Approximate values from a learned model (not first-principles results):

- Sc2MnNiGa (space group Cm): ML-r2SCAN meta-GGA elastic stiffness constant C$_{11}$ 145 GPa
- Fe$_{3}$RuGa$_{4}$ (space group P4/mmm): ML-r2SCAN meta-GGA elastic stiffness constant C$_{11}$ 227 GPa
- TaV$_{2}$Au$_{2}$C$_{2}$ (space group P6$_{3}$/mmc): ML-r2SCAN meta-GGA elastic stiffness constant C$_{11}$ 354 GPa
- Ba$_{2}$Mo$_{9}$IrC$_{8}$ (space group P$\bar{3}$m1): ML-r2SCAN meta-GGA elastic stiffness constant C$_{11}$ 370 GPa
- potassium orthomolybdate (space group C2/m): ML-r2SCAN meta-GGA elastic stiffness constant C$_{11}$ 53 GPa
- AgMoF6 (space group I213): ML-r2SCAN meta-GGA elastic stiffness constant C$_{11}$ 20 GPa
- W$_{12}$MnGe$_{3}$ (space group Pmmm): ML-r2SCAN meta-GGA elastic stiffness constant C$_{11}$ 503 GPa
- BaTiCl$_{6}$ (space group R$\bar{3}$m): ML-r2SCAN meta-GGA elastic stiffness constant C$_{11}$ 45 GPa
- SrSm$_{2}$Mn$_{2}$O$_{7}$ (space group I4/mmm): ML-r²SCAN+U elastic stiffness constant C$_{11}$ 278 GPa
- CeRh3 (space group Pm-3m): ML-r2SCAN meta-GGA elastic stiffness constant C$_{11}$ 268 GPa
- Sc3Ni2Ge4 (space group C2/m): ML-r2SCAN meta-GGA elastic stiffness constant C$_{11}$ 192 GPa
- YCd2Ga2 (space group I4/mmm): ML-r2SCAN meta-GGA elastic stiffness constant C$_{11}$ 119 GPa